Surrogate-model predictions

{"formula": "Fm-3m ZrN(100) grown on Fm-3m Co₂FeAl(100)", "xc": "surrogate r²SCAN+rVV10", "ideal work of separation [J m-2]": 2.84}
{"formula": "Immm Nb₃B₄(001) grown on I-42d CuGaS₂(101)", "xc": "surrogate r²SCAN+rVV10", "remark": "this method failed a lab check: work of separation", "ideal work of separation [J m-2]": 2.38}
{"formula": "Fm-3m ZrN(100) on I4/mcm Fe2B(001)", "xc": "surrogate r²SCAN+rVV10", "ideal work of separation [J m-2]": 2.67}
{"formula": "P6₄22 TaSi₂(0001) grown on I4/mmm In(110)", "xc": "surrogate r²SCAN+rVV10", "ideal work of separation [J m-2]": 1.8}
{"formula": "Fm-3m HfN(100) grown on R-3m B(01-12)", "xc": "surrogate r²SCAN+rVV10", "remark": "this method failed a lab check: work of separation", "ideal work of separation [J m-2]": 3.02}
{"formula": "P-6m2 TaN(10-10) grown on F-43m CuBr(100)", "xc": "surrogate r²SCAN+rVV10", "remark": "this method failed a lab check: work of separation", "ideal work of separation [J m-2]": 0.67}
{"formula": "R32 Ni₃Se₂(10-11) grown on C2/m Gd₃BiO₃(100)", "xc": "surrogate r²SCAN+rVV10", "remark": "this method failed a lab check: work of separation", "ideal work of separation [J m-2]": 1.05}
{"formula": "Fm-3m Au(110) grown on Fm-3m YH₂(110)", "xc": "surrogate r²SCAN+rVV10", "ideal work of separation [J m-2]": 2.42}
{"formula": "Fm-3m CaO(100) grown on P4/nmm LaOF(100)", "xc": "surrogate r²SCAN+rVV10", "ideal work of separation [J m-2]": 0.72}
{"formula": "P6₃/mmc Ti(10-11) grown on P6₃/mmc MnTe(10-10)", "xc": "surrogate r²SCAN+rVV10", "remark": "this method failed a lab check: work of separation", "ideal work of separation [J m-2]": 2.26}
{"formula": "I4/mmm Ca₄As₂O(001) grown on R-3m BaSiF₆(10-10)", "xc": "surrogate r²SCAN+rVV10", "ideal work of separation [J m-2]": 0.34}
{"formula": "P6₃/mmc Ti₂AlN(0001) grown on I4/mcm Hf₂Si(211)", "xc": "surrogate r²SCAN+rVV10", "ideal work of separation [J m-2]": 4.3}
{"formula": "Pm-3m NdZn(100) grown on Pnna GeAsSe(001)", "xc": "surrogate r²SCAN+rVV10", "remark": "this method failed a lab check: work of separation", "ideal work of separation [J m-2]": 1.91}
{"formula": "P6₃/mmc V₂AlC(0001) grown on F-43m GaSb(111)A", "xc": "surrogate r²SCAN+rVV10", "remark": "this method failed a lab check: work of separation", "ideal work of separation [J m-2]": 2.97}
{"formula": "Fm-3m Th(110) grown on F-43m HfPdSn(110)", "xc": "surrogate r²SCAN+rVV10", "remark": "this method failed a lab check: work of separation", "ideal work of separation [J m-2]": 2.72}
{"formula": "Pm-3m Sc3InN(110) on I-42d CuInTe2(001)", "xc": "surrogate r²SCAN+rVV10", "remark": "this method failed a lab check: work of separation", "ideal work of separation [J m-2]": 2.24}
{"formula": "P6₃mc GaN(10-10) grown on P6₃/mmc InSe(0001)", "xc": "surrogate r²SCAN+rVV10", "ideal work of separation [J m-2]": 0.35}
{"formula": "P6₃mc Ru₇B₃(11-20) grown on Fd-3m ZrW₂(111)", "xc": "surrogate r²SCAN+rVV10", "ideal work of separation [J m-2]": 5.93}
{"formula": "Ibam Ba₂ZnAs₂(110) grown on P4/nmm AgLaOS(102)", "xc": "surrogate r²SCAN+rVV10", "ideal work of separation [J m-2]": 0.73}
{"formula": "P4/mmm NbIr(100) grown on I4/mmm In(101)", "xc": "surrogate r²SCAN+rVV10", "ideal work of separation [J m-2]": 3.43}
{"formula": "C2/m NbSb2(20-1) on P-62m Pd2Si(11-21)", "xc": "surrogate r²SCAN+rVV10", "ideal work of separation [J m-2]": 1.88}
{"formula": "P-6m2 LiPd(10-10) on P-6m2 WN(10-10)", "xc": "surrogate r²SCAN+rVV10", "ideal work of separation [J m-2]": 2.11}
{"formula": "Fm-3m BaS(100) on Pmn21 Cu2MgSiS4(010)", "xc": "surrogate r²SCAN+rVV10", "ideal work of separation [J m-2]": 0.48}
{"formula": "P6/mmm YCu₅(10-10) grown on P6₃/mmc Nb₂GaC(0001)", "xc": "surrogate r²SCAN+rVV10", "ideal work of separation [J m-2]": 3.63}
{"formula": "Fm-3m Cu(111) grown on F-43m ZnTe(111)A", "xc": "surrogate r²SCAN+rVV10", "remark": "this method failed a lab check: work of separation", "ideal work of separation [J m-2]": 1.14}
{"formula": "P21/m HfSe3(001) on Fd-3m La2Hf2O7(110)", "xc": "surrogate r²SCAN+rVV10", "ideal work of separation [J m-2]": 0.35}
{"formula": "P-3m1 AgScSe₂(10-12) grown on P4₂/mnm SnO₂(101)", "xc": "surrogate r²SCAN+rVV10", "ideal work of separation [J m-2]": 1.46}
{"formula": "Pnma Co2Si(100) on P6/mmm YSi2(10-11)", "xc": "surrogate r²SCAN+rVV10", "ideal work of separation [J m-2]": 3.86}
{"formula": "Fm-3m Ca(111) grown on Fm-3m Ir(110)", "xc": "surrogate r²SCAN+rVV10", "ideal work of separation [J m-2]": 3.79}
{"formula": "Pmmn CuTe(001) grown on P6₃/mmc Zr₂InN(0001)", "xc": "surrogate r²SCAN+rVV10", "ideal work of separation [J m-2]": 2.34}
{"formula": "P-31m Ta₂N(10-10) grown on P3₂21 SiO₂(10-10)", "xc": "surrogate r²SCAN+rVV10", "remark": "this method failed a lab check: work of separation", "ideal work of separation [J m-2]": 3.76}
{"formula": "Im-3m Li(110) on R-3c Ni3C(01-12)", "xc": "surrogate r²SCAN+rVV10", "ideal work of separation [J m-2]": 2.66}